ML-r2SCAN with HSE06 band edges predicts that the HfRh<sub>3</sub>/silicon(111) contact, with F segregation (remark: this method failed a lab check) has an n-SBH of 0.61 eV.
ML-r2SCAN+rVV10 with HSE06 band edges predicts that P-3m1 TiSe2(0001) on I4/m Ga2Te5(101) (remark: this method failed a lab check) has an n-SBH of 1.20 eV.
ML-r2SCAN+rVV10 predicts that the (001) tetragonal CoMg<sub>3</sub>Ce<sub>4</sub> surface [P4/mmm, No. 123] has a specific surface energy of 0.98 J/m².
ML-DFT-r2SCAN gives rhombohedral Tb<sub>4</sub>C<sub>2</sub>N [R-3m, No. 166] a ΔH<sub>f</sub> of -0.83 eV/atom.
ML-r2SCAN with hybrid band edges gives a silicon channel with an a-Hf<sub>0.8</sub>Mg<sub>0.2</sub>O<sub>1.1</sub>N<sub>0.47</sub> dielectric (remark: a learned potential made the glass; this method failed a lab check) a CBO (Hf<sub>0.8</sub>Mg<sub>0.2</sub>O<sub>1.1</sub>N<sub>0.47</sub> relative to Si) of 1.12 eV.
ML-DFT-r2SCAN gives the (001) monoclinic Zr<sub>6</sub>C<sub>3</sub>O<sub>2</sub> surface [C2/m, No. 12] a WF of 4.01 eV.
ML-DFT-r2SCAN gives the (100) tetragonal NbZr<sub>8</sub>Si<sub>7</sub>O<sub>32</sub> surface [I-4, No. 82] (from the bulk band edges) an E<sub>vac</sub> − E<sub>VBM</sub> of 4.71 eV.
ML-r2SCAN and r2SCAN+rVV10 gives rhombohedral ordered Ga<sub>0.8</sub>Al<sub>0.2</sub>N [R3m, No. 160] an electronic contribution to the dielectric constant of 5.13.
ML-DFT-r2SCAN gives MoB on ZnO(10-10) an interfacial energy γ of 2.12 J/m².
ML-r2SCAN+rVV10 gives LiBe2Te15IrPt3 [P-6m2] a ΔH<sub>f</sub> of -0.31 eV/atom.
ML-r2SCAN with HSE06 band edges predicts that H<sub>i</sub> in cubic manganese monoxide (MnO) [Fm-3m, No. 225] (remark: further charges may be stable) has a (+/0) donor level above the valence band of 2.32 eV.
an ML model of the study of a defect (r2SCAN, against HSE06's band edges) predicts that W on Zr's site in ZrO2 [Pca21] (remark: further charges may be stable) has an E<sub>f</sub>(defect) at E<sub>F</sub> = (E<sub>V</sub> + E<sub>C</sub>)/2 for the most favorable chemical potentials of 0.25 eV.
ML-DFT-r2SCAN gives the gadolinium disilicide/zinc sulfide (110) contact an interfacial energy γ of -0.80 J/m².
ML-r2SCAN+rVV10 gives Pm-3m AuZn(111) on P-4m2 Ga2AsP(100) [zincblende (110)] (remark: this method failed a lab check) a work of interfacial separation of 1.43 J/m².
ML-HSEsol gives trigonal Nb<sub>3</sub>Cd<sub>2</sub>AgO<sub>10</sub> [P3m1, No. 156] an estimated energy gap of 2.83 eV.
ML-r2SCAN+D3 predicts that a-Ga<sub>30</sub>Sb<sub>24</sub>Se<sub>27</sub>S<sub>19</sub> (remark: a learned potential made the glass) has an estimated energy gap excluding band tails of 1.56 eV.
ML-DFT-HSE06 predicts that hexagonal ordered Sr<sub>0.25</sub>Ca<sub>0.75</sub>SnO<sub>3</sub> [P6<sub>3</sub>cm, No. 185] has an estimated energy gap of 4.04 eV.
ML-DFT-r2SCAN predicts that Ti5Sn2Sb [Pbam] has a Drude plasma energy ħΩ_p of 2.03 eV.
ML-DFT-r2SCAN gives Nb3ZnFe11Pt [R3m] a ΔH<sub>f</sub> of -0.07 eV/atom.
ML-DFT-r2SCAN predicts that rhombohedral Zn<sub>3</sub>Li<sub>3</sub>Cs<sub>2</sub>F<sub>18</sub> [R-3m, No. 166] has a shear modulus of 17.3 GPa.
ML-DFT-PBEsol predicts that La4Sn3 [I-43d] has a ΔH<sub>f</sub> of -0.82 eV/atom.
ML-DFT-PBEsol predicts that TbCr6Ge6 [P6/mmm] has a room-temperature resistivity of 89 micro-ohm cm.
ML-DFT-r2SCAN gives Ca3B2N4 [Pm-3m] an ε<sub>s</sub> of 14.1.
ML-r2SCAN+rVV10 gives hexagonal SrAg<sub>5</sub>(10-10) with a hexagonal sodium phosphide (0001) overlayer (remark: this method failed a lab check) a work of interfacial separation of 1.09 J/m².
ML-DFT-r2SCAN gives orthorhombic Co<sub>3</sub>Fe<sub>2</sub>In<sub>3</sub>Dy<sub>3</sub>B<sub>6</sub> [Amm2, No. 38] (remark: 4f levels left out) an estimated energy gap of 0.00 eV.
ML-DFT-r2SCAN predicts that ZnWO4 [Pnma] has a ΔH<sub>f</sub> of -2.07 eV/atom.
ML-r2SCAN+U on a learned potential's paths predicts that v<sub>Ca</sub> migration in orthorhombic calcium fluoroberyllate (CaBeF<sub>4</sub>) [Cmc2<sub>1</sub>, No. 36] (ion charge: 2, path: the easiest) has a migration energy barrier of 1.60 eV.
ML-DFT-r2SCAN predicts that W in dilute solid solution in hexagonal ruthenium metal (Ru) [P6<sub>3</sub>/mmc, No. 194] has a solution energy referenced to the solute's elemental chemical potential of -0.19 eV.
ML-r2SCAN with HSE06's shift gives amorphous Si80Na17Zr3 oxide (remark: a learned potential made the glass; this method failed a lab check) an estimated Tauc band gap of 6.18 eV.
ML-r2SCAN+U predicts that MgMnSbO6 [Fm-3] (remark: without LO-TO splitting) has an ω<sub>max</sub>(Γ) of 708 cm⁻¹.
ML-r2SCAN+rVV10 gives the (100) tetragonal K<sub>2</sub>BiS<sub>4</sub> surface [P4/nnc, No. 126] (from the bulk band edges) an E<sub>vac</sub> − E<sub>VBM</sub> of 5.15 eV.
ML-r2SCAN+rVV10 predicts that amorphous B10Sb8Te79Se3 (remark: a learned potential made the glass) has a Young modulus of 19.9 GPa.